This document contains no calculations or measurements, only machine-learned estimates of what each named method would give. Some random noise has been added.

The estimated DFT-HSE06 value of the pairing energy (energy cost of separating the pair) for neutral defects for the (Sb_{F} + Sb_{F}) complex in CaF2 (Fm-3m, #225) is 2.6 eV.
Density functional theory with estimated DFT-HSE06 puts the binding energy (positive if they attract) (between neutral defects) for Be on C's site next to Ge on C's site in C (Fd-3m) at 2.47 eV.
The estimated DFT-r2SCAN value of the segregation energy (best interface site versus semiconductor bulk, negative values favour pile-up) for the scandium interstitial at the Ge(110) face beneath a layer of LaSi (remark: an idealized interface) is about -2.20 eV.
For the complex formed when interstitial zirconium joins the vacancy-dopant cluster InV in diamond-cubic Ge (Fd-3m), estimated DFT-HSE06 gives the capture energy (drop in energy on adding one neutral interstitial to the neutral cluster) as about 2.5 eV.
In estimated DFT-HSE06, the interstitial binding energy (relative to the existing neutral cluster and a distant neutral interstitial, positive if bound) associated with interstitial zinc trapped by the vacancy-dopant cluster P2V in Si is 4.91 eV.
Within estimated DFT-r2SCAN, the work of adhesion (energy per area to part the interface into relaxed surfaces, leaving the impurity where the energy is lower) for Sb(0001) deposited over hydrogen at 0.57 monolayer coverage on wurtzite-structured AlN(11-20) (remark: not checked against measurements) comes to about 0.4 J m-2.
Question: For a-Ta0.7Ga0.3O2.2 on Si(100) with one chromium atom in an interstitial position at the interface (remark: an idealized interface; a learned potential made the glass), what is the interfacial segregation energy in estimated DFT-r2SCAN? Answer: -0.4 eV.
[estimated DFT-r2SCAN] The best-site segregation energy for the Si_Ge substitutional defect sitting between the Ni3Si film and the Ge(110) surface (remark: an idealized interface) is about -0.3 eV.
This section concerns the W_i defect at the junction of CaGe and Si(100) (remark: an idealized interface), whose segregation energy (negative when the best interface site is more stable than a site inside the semiconductor) in estimated DFT-r2SCAN is -0.92 eV.
Question: For Au on Ge's site next to interstitial O in zinc-blende SiGe (F-43m, an ordered alloy), what is the binding energy Eb for neutral pair from neutral constituents (positive if bound) in estimated DFT-HSE06? Answer: 0.3 eV.
The estimated DFT-HSE06 value of the binding energy (positive if they attract) (between neutral defects) for an interstitial tantalum atom adjacent to an interstitial vanadium atom in rutile GeO₂ (P4₂/mnm) is 0.1 eV.
The E_bind (positive means attraction) for neutral defects for a C atom occupying a W lattice site neighboring a Li interstitial (C_W–Li_i) in 2H-WSe2, according to estimated DFT-HSE06, is 2.0 eV.
For the NiGa/SiGe(100) interface with the Pd_i defect (remark: an idealized interface), estimated DFT-r2SCAN gives the bulk-to-interface transfer energy (dopant energy at the best interface site minus that in the semiconductor) as about -1.66 eV.
In this work, the impurity-modified work of separation for the V(110)-on-Hf-terminated orthorhombic perovskite-structured SrHfO3(101) interface carrying nitrogen impurities at 1.1e15 cm⁻² (remark: this method failed a lab check: a work of adhesion's change between two substrates) at the estimated r2SCAN+rVV10 level is 1.5 J m-2.
